formula; method; ρ_mass [g/cm3]
glassy silicon aluminum lanthanum oxynitride (Si0.78Al0.18La0.04O1.698N0.128); an ML model of a learned potential; 2.53